Machine-learning estimates for possibly hypothetical materials (not first-principles results).

triclinic Tl4Sr8Nb11MoO39N (P1, #1) by ML-HSE => ε_inf 4.37
Zr2VNi (Amm2), (001) surface by an ML model of the study of adsorption in HSE06 (starting from r2SCAN's structures) => H adsorption energy (HSE06) -1.12 eV